Tl (0001)/CrB-type TaB (111) interface | ML-r2SCAN+rVV10 (remark: this method failed a lab check) | work of separation (WoS) 1.68 J/m²
Ir (111)/rock salt-type LiCl (110) interface | ML-r2SCAN+rVV10 (remark: this method failed a lab check) | work of separation (WoS) 0.63 J/m²
Mg (0001)/rutile-type SnO2 (101) interface | ML-r2SCAN+rVV10 (remark: this method failed a lab check) | work of separation (WoS) 3.31 J/m²
Cu3Au (111)/niobium monoxide-type NbO (110) interface | ML-r2SCAN+rVV10 (remark: this method failed a lab check) | work of separation (WoS) 2.61 J/m²
La (111)/olivine-type BeAl2O4 (101) interface | ML-r2SCAN+rVV10 (remark: this method failed a lab check) | work of separation (WoS) 1.82 J/m²
TiN (001)/scheelite-type LiYF4 (112) interface | ML-r2SCAN+rVV10 (remark: this method failed a lab check) | work of separation (WoS) 0.65 J/m²
La (001)/rock salt-type KBr (110) interface | ML-r2SCAN+rVV10 (remark: this method failed a lab check) | work of separation (WoS) 0.47 J/m²
Ni (001)/WC-terminated ζ-Fe2N-type W2C (110) interface | ML-r2SCAN+rVV10 (remark: this method failed a lab check) | work of separation (WoS) 4.61 J/m²
Pd (111)/C-terminated antiperovskite-type Ti3AlC (111) interface | ML-r2SCAN+rVV10 (remark: this method failed a lab check) | work of separation (WoS) 4.79 J/m²
Co (0001)/W5Si3-type W5Si3 (101) interface | ML-r2SCAN+rVV10 (remark: this method failed a lab check) | work of separation (WoS) 4.34 J/m²
Ag (001)/MoSi-terminated A15-type Mo3Si (001) interface | ML-r2SCAN+rVV10 (remark: this method failed a lab check) | work of separation (WoS) 2.49 J/m²
Na(110) on RuB2(210) (ruthenium diboride structure) | ML-r2SCAN+rVV10 (remark: this method failed a lab check) | work of separation (WoS) 1.75 J/m²
Pb (111)/lithium niobate-type LiTaO3 (11−20) interface | ML-r2SCAN+rVV10 (remark: this method failed a lab check) | work of separation (WoS) 0.40 J/m²
In (101)/Si-terminated A15-type V3Si (111) interface | ML-r2SCAN+rVV10 (remark: this method failed a lab check) | work of separation (WoS) 2.26 J/m²
Ru (0001)/MnP-type PtSi (111) interface | ML-r2SCAN+rVV10 (remark: this method failed a lab check) | work of separation (WoS) 3.85 J/m²
Pt3Sn (111)/tugarinovite-type WO2 (111) interface | ML-r2SCAN+rVV10 (remark: this method failed a lab check) | work of separation (WoS) 1.79 J/m²
Au(001) on GaPO4(01−12) (berlinite structure) | ML-r2SCAN+rVV10 (remark: this method failed a lab check) | work of separation (WoS) 0.59 J/m²
Ir (111)/tungsten carbide-type MoC (10−11) interface | ML-r2SCAN+rVV10 (remark: this method failed a lab check) | work of separation (WoS) 4.60 J/m²
Sr(111) on Ca-ended CaZrO3(010) (orthorhombic perovskite structure) | ML-r2SCAN+rVV10 (remark: this method failed a lab check) | work of separation (WoS) 0.86 J/m²
Al (001)/scheelite-type LiYF4 (101) interface | ML-r2SCAN+rVV10 (remark: this method failed a lab check) | work of separation (WoS) 0.34 J/m²
AgMg (110)/rock salt-type LiF (001) interface | ML-r2SCAN+rVV10 (remark: this method failed a lab check) | work of separation (WoS) 0.29 J/m²
Li (110)/rutile-type OsO2 (110) interface | ML-r2SCAN+rVV10 (remark: this method failed a lab check) | work of separation (WoS) 3.54 J/m²
Al3Sc(111) on TaN(110) (rock salt structure) | ML-r2SCAN+rVV10 (remark: this method failed a lab check) | work of separation (WoS) 3.21 J/m²
Sn (100)/fluorite-type CdF2 (110) interface | ML-r2SCAN+rVV10 (remark: this method failed a lab check) | work of separation (WoS) 0.71 J/m²